Surrogate-model predictions

| Crystal | Method | Remark | Ideal work of separation [J/m^2] |
|---|---|---|---|
| Ti2GaC(0001)/VB(001) junction | ML-estimated r2SCAN+rVV10 | - | 4.93 |
| Pbcn V2C(110) on I-43d Th3P4(110) | ML-estimated r2SCAN+rVV10 | this method failed a lab check: work of separation | 3.35 |
| Cmcm DyCl3(021) on R-3m YOF(0001) | ML-estimated r2SCAN+rVV10 | - | 0.3 |
| ThGe(100)/Cu3Sn(001) junction | ML-estimated r2SCAN+rVV10 | - | 1.88 |
| Ta3AlC2(0001)/LaZn5(0001) junction | ML-estimated r2SCAN+rVV10 | - | 4.09 |
| CoGe(110)/Cu2ZnSiS4(010) junction | ML-estimated r2SCAN+rVV10 | this method failed a lab check: work of separation | 1.22 |
| Hf3AlN(001)/Pd2Ge(11-21) junction | ML-estimated r2SCAN+rVV10 | - | 3.45 |
| Li(110) bonded to Zr-terminated SrZrO3(010) | ML-estimated r2SCAN+rVV10 | this method failed a lab check: a work of adhesion's change between two substrates | 1.07 |
| BaMg2Bi2(10-11)/GaS(0001) junction | ML-estimated r2SCAN+rVV10 | - | 0.33 |
| Pm-3m ScPt(111) on P-3m1 MgBr2(0001) | ML-estimated r2SCAN+rVV10 | this method failed a lab check: work of separation | 0.51 |
| P63/mmc Zr(0001) on Fd-3m MgAl2O4(110) | ML-estimated r2SCAN+rVV10 | this method failed a lab check: work of separation | 2.13 |
| HfW2(111)/TiRu(110) junction | ML-estimated r2SCAN+rVV10 | - | 5.21 |